Properties predicted by machine learning for materials that may not exist.

Calculations on Mg2Ge3Te5 (space group Cmcm) with ML-r²SCAN+rVV10 yield a formation enthalpy of -0.3 eV atom⁻¹. With ML-r2SCAN meta-GGA, we obtain for Cu3SnSeS3 (space group Cm) a plasma frequency of 2.7 eV. With ML-r²SCAN+U, we obtain for the (001) surface of Cu2V2O7 (space group P21/c) a surface energy of 0.6 J m-2. Calculations on a (01-13)-oriented surface of Tl2In3Sb15O45 (space group P3m1) with ML-r2SCAN meta-GGA yield a VBM depth below vacuum of 7.2 eV. With ML-r²SCAN+rVV10, we obtain for the BaNb7O9(001)/BaCO3(001) interface (remark: this method failed a lab check) a work of interfacial separation of 0.9 J m-2. Calculations on LaCoGa6 (space group P4/mmm) with ML-r2SCAN meta-GGA yield a formation enthalpy of -0.4 eV atom⁻¹. With ML-r2SCAN meta-GGA, we obtain for Al in W at 600 K a free energy change per solute atom on segregation from the bulk to grain boundaries of -0.6 eV. Calculations on K2Fe2O(AlO3)2 (space group P321) with ML-r²SCAN+U yield a modulus of rigidity of 28 GPa.